Estimated by a model fitted to DFT

Within estimated r2SCAN+rVV10, C15 YPt2(110)/hexagonal SrAg5(11-21) is found to have a work of separation of 2.4 J m⁻².
Within estimated r2SCAN+rVV10, kagome CoSn(10-10)/C15 YNi2(111) is found to have a work of separation of 3.24 J m⁻².
rhombohedral RbNdSe2(10-14)/pyrite-type RuTe2(100) was studied in estimated r2SCAN+rVV10, where its work of separation equals 0.44 J m⁻².
trigonal Ti6O(0001)/tetragonal TiAl(001) was studied in estimated r2SCAN+rVV10, where its work of separation equals 4.42 J m⁻².
hexagonal Tc(0001)/tetragonal BaWO4(001) was studied in estimated r2SCAN+rVV10 (remark: this method failed a lab check: work of separation), where its work of separation equals 1.04 J m⁻².
Within estimated r2SCAN+rVV10, cubic LaPb3(111)/wurtzite CuI(10-10) (remark: this method failed a lab check: work of separation) is found to have a work of separation of 0.6 J m⁻².
Within estimated r2SCAN+rVV10, C2/c BiVO4(010) on Cmc21 K2S3(010) is found to have a work of separation of 0.63 J m⁻².
P63/mmc PtSn(10-11) on I4/mmm Ba2ZnN2(101) was studied in estimated r2SCAN+rVV10 (remark: this method failed a lab check: work of separation), where its work of separation equals 1.71 J m⁻².